Estimates, from a fitted model

# ML-estimated linear expansion coefficient [10⁻⁶/K]; ML-estimated enthalpy of formation from the elements [eV/atom]; ML-estimated volume per atom V₀ [Å³ per atom]
TmCoGe (P4/nmm) | 11.9, -0.72, 17.09